Properties predicted by machine learning for real and hypothetical materials:

ML-r2SCAN+rVV10 run on Rb2Sc5Ta2Te8 (space group Cmmm) finished: B_0 = 47 GPa
ML-r2SCAN and r2SCAN+rVV10 run on Ca2InGe5SbTe11 (space group Pnnm) finished: ε(0) = 53